A fitted model's guesses for known or invented materials (not simulated directly):

Crystal; Symmetry; Method; Result
NbInCu2Pt3O12; P-1; ML-r2SCAN shifted to the HSE06 gap; lowest photon energy with direct absorption coefficient α_dir ≥ 10 μm⁻¹ 2.95 eV
SrCo5As3; Cmcm; ML-DFT-r2SCAN; interband ε_2 at 0.5 eV 48